the PdSn/AlGaN2(000-1) interface was studied in ML-r2SCAN meta-GGA, where its interface energy equals 2.17 J/m².
Within ML-HSE06 with spin–orbit coupling, the MgSe/AlAs1−xSbx (x = 0.3125) heterojunction on a (110) InP substrate (remark: this method failed a lab check) is found to have a hole barrier from the first layer into the second of -2.03 eV.
non-crystalline Si0.69Al0.16B0.09Ba0.06O1.3N0.34 was studied in ML-r²SCAN with HSE06's shift (remark: a learned potential made the glass; this method failed a lab check), where its predicted Tauc gap equals 5.73 eV.
Within ML-r2SCAN meta-GGA, Hf4PdCu (space group Cmmm) is found to have a plasma frequency of 3.69 eV.
Within ML-HSE06 hybrid DFT, AlCaGeH (space group P3m1) is found to have a predicted band gap of 1.06 eV.
Fm-3m TaC(100) on Fddd RuGa2(010) was studied in ML-r²SCAN+rVV10 with HSE06 band edges (remark: this method failed a lab check), where its electron barrier equals 0.78 eV.
CuAgY2O4 (space group I4/mmm) was studied in ML-r2SCAN meta-GGA, where its electronic permittivity by r2SCAN equals 5.15.
the TiAl2/H-terminated diamond(111) interface was studied in ML-r2SCAN meta-GGA, where its interface energy equals 0.78 J/m².
Within ML-r2SCAN meta-GGA, a (102)-oriented ZnAl4SiTeS4 surface (space group I-42d) is found to have an ionization potential of 5.52 eV.
Within ML-r2SCAN meta-GGA, Bi7OsK8O23N (space group P-1) is found to have a bulk modulus of 31.8 GPa.
Within ML-r2SCAN meta-GGA, a (10-12)-oriented CdLaSb surface (space group P63/mmc) is found to have a surface energy of 0.68 J/m2.
Zr6MnY17O36 (space group P1) (temperature: 300) was studied in ML-r2SCAN meta-GGA, where its mean lattice thermal conductivity with one isotope of each element at 300 K by the Boltzmann equation in r2SCAN equals 5.4 W/(m K).